Surrogate-model predictions

Crystal  Functional  Remark  Result
LaS (100) (Fm3̄m) on top of Ca₂Ge (100) (Pnma)  ML-r²SCAN+rVV10  this method failed a lab check: work of separation  work of interfacial separation 0.87 J m⁻²
I41/amd YSi2(001) on I41/amd HfSiO4(100)  ML-r²SCAN+rVV10  this method failed a lab check: work of separation  work of interfacial separation 0.7 J m⁻²
Li₂S (110) (Fm3̄m) on top of BaTiO₃ (112̄0) (R3m)  ML-r²SCAN+rVV10  -  work of interfacial separation 1.24 J m⁻²
Re (0001)/Ti-terminated Ti₂AlN (0001) (211 MAX type)  ML-r²SCAN+rVV10  this method has passed no lab check, and failed one on pairs that react  work of separation (WoS) 5.55 J m⁻²
RuB₂ (110) (Pmmn) on top of LaOCl (001) (P4/nmm)  ML-r²SCAN+rVV10  this method failed a lab check: work of separation  work of interfacial separation 0.45 J m⁻²
Pn-3m SiC2N4(100) on F-43m BeS(100)  ML-r²SCAN+rVV10  -  work of interfacial separation 1.9 J m⁻²
Co₂AlSi₂ (011̄1) (P3̄m1) on top of LaCd (100) (Pm3̄m)  ML-r²SCAN+rVV10  -  work of interfacial separation 2.84 J m⁻²
P63/mmc Cd(10-10) on Fm-3m K2Te(111)  ML-r²SCAN+rVV10  this method failed a lab check: work of separation  work of interfacial separation 0.35 J m⁻²
Pd₅B₂ (100) (C2/c) on top of Ta₂O₅ (100) (C2/c)  ML-r²SCAN+rVV10  this method failed a lab check: work of separation  work of interfacial separation 1.75 J m⁻²
Zn (101̄0) (P6₃/mmc) on top of Al₂O₃ (0001) (R3̄c)  ML-r²SCAN+rVV10  this method failed a lab check: work of separation  work of interfacial separation 0.93 J m⁻²
Fm-3m Ir(100) on I4/mmm La2BiO2(103)  ML-r²SCAN+rVV10  -  work of interfacial separation 2.48 J m⁻²
Nb₂B₃ (010) (Cmcm) on top of Cu (110) (Fm3̄m)  ML-r²SCAN+rVV10  -  work of interfacial separation 3.57 J m⁻²